Within ML-DFT-r2SCAN, SnTl2O4 (P222_1) is found to have a vibrational Helmholtz free energy at 1000 K of -324 meV per atom. Within ML-DFT-r2SCAN, IrRhMgSi (F-43m) is found to have a vibrational Helmholtz free energy at 1000 K of -319 meV per atom.